Output of a DFT surrogate for real and hypothetical materials (not simulated directly)

Calculations on amorphous La40Zr31Sr29 oxide with ML-r²SCAN+rVV10 (remark: a learned potential made the glass) yield a dens. of 5.44 g cm⁻³.
Calculations on 1L GaSe supported on AuAl₂(111) with ML-r²SCAN+rVV10 yield an unrelaxed work of adhesion of 0.35 J/m².
With ML-r²SCAN+rVV10, we obtain for amorphous Al93Sn7 oxide (remark: a learned potential made the glass) a dens. of 3.57 g cm⁻³.
Calculations on non-crystalline Ti₀.₆₇Si₀.₃₃Ox with ML-r²SCAN+rVV10 (remark: a learned potential made the glass) yield an E of 89 GPa.
With ML-HSE06, we obtain for La₈NbV₇O₃₂ [No. 1] an E_f of -3.14 eV atom⁻¹.
Calculations on the (011̄3) surface of KBa₂RuNb₂O₉ [No. 164] with ML-r2SCAN yield a work function φ of 3.84 eV.
With ML-r²SCAN+rVV10, we obtain for K₂Rb₃CsBr₆ [No. 12] an E_f of -1.99 eV atom⁻¹.
Calculations on the HgₓMg₁₋ₓTe (x = 0.125)/HgₓMg₁₋ₓTe (x = 0.625) heterojunction, pseudomorphic on CdTe(001) with ML-HSE06 + SOC (remark: this method failed a lab check) yield a valence band step from Hg₀.₆₂₅Mg₀.₃₇₅Te to Hg₀.₁₂₅Mg₀.₈₇₅Te of -0.57 eV.
With ML-r²SCAN+rVV10, we obtain for the (001) surface of CuNiSe₂ [No. 7] a surface formation energy of 0.56 J/m².
Calculations on the Hf₂Ni/CdS(0001) interface with ML-r2SCAN yield an interfacial energy γ of -1.00 J/m².
With ML-r2SCAN, we obtain for CrPdGaSi [F-43m] a B0 of 141 GPa.
Calculations on B1 MgO(100) on rhombohedral Bi(011̄2) with ML-r²SCAN+rVV10 (remark: this method failed a lab check) yield a W_sep of 0.42 J/m².
Calculations on the (001) surface of LiAl5S8 [P-42m] (from the bulk band edges) with ML-r2SCAN yield an ionization energy of 5.11 eV.
Calculations on Sr on Cd's site in SrCdS2 [P4/mnc] with ML-r²SCAN+rVV10 with HSE06 band edges (remark: further charges may be stable) yield an ε(1+/0) − Ev of 0.21 eV.
Calculations on defect chalcopyrite ZnAl₂Te₄(100) on cubic Ge(111) with ML-r²SCAN+rVV10 (remark: this method failed a lab check) yield a W_sep of 0.94 J/m².
Calculations on SrTaCN [No. 129] with ML-r²SCAN+rVV10 yield a B0 of 132 GPa.